ML-r2SCAN gives tetragonal Ir$_2$ZrBa (space group #123) a bulk modulus of 96 GPa.
ML-r2SCAN gives the (112) tetragonal AlPtSr surface (space group #129) an E$_{vac}$ − E$_F$ of 3.04 eV.
ML-r2SCAN+rVV10 predicts that the (001) surface of Mg2ZnTe3 (space group I-4m2) has an ionisation energy of 5.97 eV.
ML-r2SCAN predicts that orthorhombic Hf$_2$Pt (space group #71) has an estimated VBM–CBM gap of 0.00 eV.
ML-r2SCAN with hybrid band edges predicts that a-Ga$_{0.6}$Sn$_{0.4}$O$_{1.24}$N$_{0.31}$ in contact with 4H-SiC (remark: a learned potential made the glass; this method failed a lab check) has a conduction band offset (barrier for electrons) of -1.62 eV.
ML-r2SCAN predicts that monoclinic Co$_2$Y$_3$Si$_4$ (space group #12) has a shear modulus G of 71 GPa.
ML-r2SCAN+rVV10 gives triclinic HfZrO$_4$ (110) [baddeleyite (110)] deposited on rhombohedral NaRhO$_2$ (10$\bar{1}$4) (remark: this method failed a lab check) a separation work of 1.85 J/m^2.
ML-HSE06 + spin-orbit coupling gives the InGaP (In content 68.75%)/AlPSb (Sb content 37.5%) interface, strained to GaAs (110) (remark: this method failed a lab check) a band offset VBM(In$_{0.6875}$Ga$_{0.3125}$P) − VBM(AlP$_{0.625}$Sb$_{0.375}$) of -0.31 eV.
ML-r2SCAN+rVV10 predicts that monolayer MoSSe (S side down) on Hf(0001) has a rigid work of separation of 3.27 J/m^2.
ML-r2SCAN with hybrid band edges gives a-Zn$_{0.9}$Sn$_{0.1}$O$_{1.1}$ in contact with 4H-SiC (remark: a learned potential made the glass; this method failed a lab check) a conduction band offset (barrier for electrons) of -1.85 eV.
ML-r2SCAN predicts that trigonal HfPb$_3$O$_8$ (space group #145) has a shear modulus G of 47.9 GPa.
ML-r2SCAN+rVV10 with HSE06 band edges predicts that tetragonal BaTe$_2$ (101) on orthorhombic Sb$_2$S$_3$ (101) has a band offset VBM(BaTe$_2$) − VBM(Sb$_2$S$_3$) of 1.06 eV.
ML-r2SCAN+rVV10 predicts that amorphous Ge$_{26.7}$Ti$_{4.3}$Zr$_{2.3}$O$_{66.7}$ (remark: a learned potential made the glass) has an elastic modulus of 49.2 GPa.
ML-HSE06 + spin-orbit coupling gives the In$_{0.25}$Al$_{0.1875}$Ga$_{0.5625}$As/Zn$_{0.125}$Mg$_{0.875}$S$_{0.0625}$Se$_{0.9375}$ interface, strained to InP (001) (remark: this method failed a lab check) a band offset VBM(In$_{0.25}$Al$_{0.1875}$Ga$_{0.5625}$As) − VBM(Zn$_{0.125}$Mg$_{0.875}$S$_{0.0625}$Se$_{0.9375}$) of 1.72 eV.
ML-r2SCAN gives rhombohedral CuFe$_9$Y$_6$P$_3$ (space group #160) an estimated VBM–CBM gap of 0.00 eV.
ML-r2SCAN gives a dilute Rh solute in cubic Ni (space group #225) an enthalpy of solution from the pure element of 0.18 eV.
ML-r2SCAN gives a dilute Sn solute in fcc Sr an enthalpy of solution from the pure element of -1.28 eV.
ML-r2SCAN gives amorphous Nb37Mo19Ga30Si14 (remark: a learned potential made the glass) a dens. of 7.77 g cm⁻³.
ML-r2SCAN predicts that WIr on H-terminated diamond(110) has a specific interface energy γ$_i$ of 2.03 J/m^2.
ML-RPBE predicts that the (111) surface of NpAl3 (space group Pm-3m) has an energy of hydrogen adsorption with the revised Perdew–Burke–Ernzerhof (RPBE) functional of -0.30 eV.
ML-HSE06 on a learned potential's paths gives migration of the Cu vacancy in kesterite-type ZnCu$_2$GeTe$_4$ (ion charge: 1, path: the easiest) a diffusion energy barrier of 0.96 eV.
ML-r2SCAN gives tetragonal Mg$_3$As$_2$O$_8$ (space group #82) an optical permittivity ε$_{opt}$ of 2.76.
ML-r2SCAN gives tetragonal Cu$_2$Sr$_3$O$_4$F$_2$ (space group #139) a shear modulus G of 55 GPa.
ML-r2SCAN predicts that As and Te on each other's sites in ScAsTe (space group Immm) (charge: 0) has an antisite pair formation energy (nearby sites) of 0.88 eV.